Machine-learning estimates, not calculations

{"formula": "P213 RuSi(110) on P42/mnm MgF2(110)", "xc": "ML-r²SCAN+rVV10", "work of separation W_sep [J m⁻²]": 0.6}
{"formula": "P-3m1 Ti2O(0001) on R-3 CrGeTe3(0001)", "xc": "ML-r²SCAN+rVV10", "remark": "this method failed a lab check: work of separation", "work of separation W_sep [J m⁻²]": 2.2}
{"formula": "tetragonal Hf3Si2 (110) covered by 3C-Ag (100)", "xc": "ML-r²SCAN+rVV10", "work of separation W_sep [J m⁻²]": 3.2}
{"formula": "half-Heusler DyNiSb (100) covered by cubic Ir3Ge7 (100)", "xc": "ML-r²SCAN+rVV10", "remark": "this method failed a lab check: work of separation", "work of separation W_sep [J m⁻²]": 2.3}